Estimated by a model fitted to DFT

ML-predicted r²SCAN+rVV10 gives a tetragonal NbGa3(001)/cubic AlP(100) junction (remark: this method failed a lab check: work of separation) a work of interfacial separation of 2.41 J/m². ML-predicted r²SCAN+rVV10 gives a hexagonal Hf5Ge3(10-10)/monoclinic Pt3Si(10-1) junction a work of interfacial separation of 4.89 J/m². ML-predicted r²SCAN+rVV10 gives an orthorhombic PtSi(101)/hexagonal VP(10-10) junction a work of interfacial separation of 1.98 J/m². ML-predicted r²SCAN+rVV10 predicts that P6/mmm NbAu2(11-20) on P-4m2 AlInAs2(001) [zincblende (100)] (remark: this method failed a lab check: work of separation) has a work of interfacial separation of 1.71 J/m². ML-predicted r²SCAN+rVV10 predicts that Cmcm TiSi2(021) on R-3m Ba2NF(0001) (remark: this method failed a lab check: work of separation) has a work of interfacial separation of 0.89 J/m². ML-predicted r²SCAN+rVV10 gives a cubic TmTl(110)/tetragonal Pt3Ge(211) junction a work of interfacial separation of 3.45 J/m². ML-predicted r²SCAN+rVV10 predicts that Cu(001) on top of PtCoO2(01−12) (delafossite structure) (remark: this method has passed no lab check, and failed one on pairs that react) has a work of separation (WoS) of 2.4 J/m². ML-predicted r²SCAN+rVV10 predicts that Pnma PtGe(001) on I41/amd MoB(001) has a work of interfacial separation of 2.63 J/m². ML-predicted r²SCAN+rVV10 predicts that P42/nmc HfO2(100) on Pna21 ZnGeN2(010) has a work of interfacial separation of 1.64 J/m². ML-predicted r²SCAN+rVV10 predicts that an orthorhombic TaB(010)/trigonal Ni2In3(10-10) junction has a work of interfacial separation of 4.4 J/m². ML-predicted r²SCAN+rVV10 predicts that a tetragonal HfSiS(001)/tetragonal FePt(101) junction has a work of interfacial separation of 1.42 J/m². ML-predicted r²SCAN+rVV10 predicts that a tetragonal NbGa3(112)/orthorhombic ZrGeTe4(010) junction (remark: this method failed a lab check: work of separation) has a work of interfacial separation of 0.6 J/m². ML-predicted r²SCAN+rVV10 predicts that a cubic TmIn3(110)/cubic GaP(110) junction (remark: this method failed a lab check: work of separation) has a work of interfacial separation of 1.38 J/m². ML-predicted r²SCAN+rVV10 gives a tetragonal NbTe4(111)/hexagonal NbAu2(10-10) junction a work of interfacial separation of 2.83 J/m². ML-predicted r²SCAN+rVV10 gives a rhombohedral PdCoO2(01-15)/tetragonal Sn(100) junction a work of interfacial separation of 2.58 J/m². ML-predicted r²SCAN+rVV10 gives an orthorhombic Fe3C(010)/hexagonal Er(0001) junction a work of interfacial separation of 3.24 J/m². ML-predicted r²SCAN+rVV10 gives a cubic Mo(110)/orthorhombic Pd7Se4(010) junction a work of interfacial separation of 3.43 J/m². ML-predicted r²SCAN+rVV10 predicts that a trigonal HfTe2(0001)/monoclinic As2Te3(100) junction (remark: this method failed a lab check: work of separation) has a work of interfacial separation of 0.21 J/m². ML-predicted r²SCAN+rVV10 predicts that La(111) on AlN(11−20) (wurtzite structure) (remark: this method failed its lab check) has a work of separation (WoS) of 2.09 J/m². ML-predicted r²SCAN+rVV10 predicts that Li(110) on S-ended Ti2SC(0001) (211 MAX structure) (remark: this method has passed no lab check, and failed one on pairs that react) has a work of separation (WoS) of 2.94 J/m². ML-predicted r²SCAN+rVV10 gives R-3m Ti8C5(01-12) on I-42d AgGaSe2(101) (remark: this method failed a lab check: work of separation) a work of interfacial separation of 2.09 J/m². ML-predicted r²SCAN+rVV10 gives a tetragonal Ba2Nb5O9(001)/cubic YMg(110) junction a work of interfacial separation of 1.77 J/m². ML-predicted r²SCAN+rVV10 gives NiAl(110) on top of SrF2(111) (fluorite structure) (remark: this method failed a lab check: a work of adhesion's change between two substrates) a work of separation (WoS) of 0.52 J/m². ML-predicted r²SCAN+rVV10 gives Ti(0001) on top of Sn-terminated Ti2SnC(0001) (211 MAX structure) (remark: this method has passed no lab check, and failed one on pairs that react) a work of separation (WoS) of 3.6 J/m². ML-predicted r²SCAN+rVV10 gives a hexagonal ZrTe(10-11)/hexagonal K3P(10-10) junction (remark: this method failed a lab check: work of separation) a work of interfacial separation of 0.79 J/m². ML-predicted r²SCAN+rVV10 gives a hexagonal YCu5(0001)/cubic NbO(100) junction a work of interfacial separation of 3.15 J/m². ML-predicted r²SCAN+rVV10 predicts that a cubic CoSi(111)/hexagonal WS2(0001) junction (remark: this method failed a lab check: work of separation) has a work of interfacial separation of 1.41 J/m². ML-predicted r²SCAN+rVV10 predicts that a tetragonal Gd2BiO2(001)/cubic Li2Te(111) junction (remark: this method failed a lab check: work of separation) has a work of interfacial separation of 0.79 J/m². ML-predicted r²SCAN+rVV10 predicts that a tetragonal Fe2B(101)/cubic Co(100) junction has a work of interfacial separation of 4.77 J/m². ML-predicted r²SCAN+rVV10 predicts that an orthorhombic MoP2(010)/cubic CdF2(111) junction (remark: this method failed a lab check: work of separation) has a work of interfacial separation of 0.93 J/m². ML-predicted r²SCAN+rVV10 gives P4/mmm NbIr(101) on R-3m Bi(01-12) a work of interfacial separation of 2.27 J/m². ML-predicted r²SCAN+rVV10 gives a hexagonal SrPd5(0001)/hexagonal TaSi2(0001) junction a work of interfacial separation of 4.42 J/m².